{"formula": "Al₃H₁₉C₁₃N₇F₁₁", "sg": "#11", "xc": "ML-r2SCAN+rVV10", "effective mass of electrons [m0]": 4}